Predictions of a model fitted to DFT for known or invented materials.

With ML-r2SCAN+rVV10, we obtain for LiKHfCl6 (P-31c) a distance to the next valence band of 0.000 eV.
Calculations on LuHfTi4Ag4Pt14 (Pm) with ML-DFT (r2SCAN) yield a density of 16.0 g/cm³.